Output of a DFT surrogate for materials that may not exist (not first-principles results)

[ML-r²SCAN] Be25Zr4Mg6B10N15 (C2/c, no. 15): inverse volume compressibility = 196 GPa
[ML-r2SCAN+rVV10] ErSrF5 (P21/c, no. 14): inverse volume compressibility = 82 GPa
[ML-r²SCAN] RhPd2Mg22Ba (P-3, no. 147): inverse volume compressibility = 41 GPa
[ML-r²SCAN] NbGa2Os8Rh3 (Pnma): inverse volume compressibility = 312 GPa
[ML-r²SCAN] PdPtCu (I4mm): inverse volume compressibility = 205 GPa
[ML-r²SCAN] AlInPt6 (P4/mmm, no. 123): inverse volume compressibility = 233 GPa
[ML-r²SCAN] GaCs3O3 (C2/m, no. 12): inverse volume compressibility = 33 GPa
[ML-r²SCAN] AgCuIrS4 (Imma): inverse volume compressibility = 97 GPa
[ML-r²SCAN] ThZr42Tc2Ru35 (Pbcm): inverse volume compressibility = 176 GPa
[ML-r²SCAN] Ag2ScB2 (I4/mmm, no. 139): inverse volume compressibility = 136 GPa
[ML-r²SCAN] Mg2ScGe (P4/mmm, no. 123): inverse volume compressibility = 66 GPa
[ML-r²SCAN] CeSnTaO6 (P-31c): inverse volume compressibility = 136 GPa